Surrogate-model predictions (not calculations)

With ML-r²SCAN, we obtain for amorphous SiO2/HfO2 with an oxide layer of 75% U and 25% Nd (remark: a learned potential made the glass; this method failed a lab check; the HfO2 is largely crystalline) a ΔVt of -0.237 V.

With ML-HSE06 with spin–orbit coupling, we obtain for the junction between Zn$_{0.6875}$Mg$_{0.3125}$O and Al$_{0.625}$In$_{0.375}$N, coherently strained to (0001)-oriented Mg$_{0.1875}$Zn$_{0.8125}$O (remark: this method failed a lab check) a conduction band offset of the second layer with respect to the first layer of -0.43 eV.

Calculations on a Pd dopant on an As site ($\mathrm{Pd_{As}}$) in Sr$_3$Si$_2$As$_4$ (C2/c) (growth conditions most conducive to defect formation) with ML-r2SCAN+rVV10 with HSE06 band edges (remark: further charges may be stable) yield a defect formation energy at mid-gap of 1.84 eV.

With ML-HSE, we obtain for Ag vacancy in AgZn2InTe4 (C2/c) (remark: further charges may be stable) a (0/-1) thermodynamic transition level above the valence band edge of 0.04 eV.

With ML-HSE, we obtain for melt-quenched amorphous As$_{19}$Sb$_9$Se$_4$Si$_{18}$Te$_{50}$ (remark: a learned potential made the glass) a predicted band gap (tail states excluded) of 1.60 eV.

With ML-r²SCAN, we obtain for NaGdTiWO$_6$ (P2$_1$) an ε$_{elec}$ from r2SCAN of 7.39.

With ML-r2SCAN+rVV10, we obtain for K3Sc3Se8U (R-3m) a hole effective mass m$_h$* of 7.0 m_e.

Calculations on amorphous In62Sb29Si9 oxide with ML-r2SCAN+rVV10 (remark: a learned potential made the glass) yield a Young's modulus E of 101 GPa.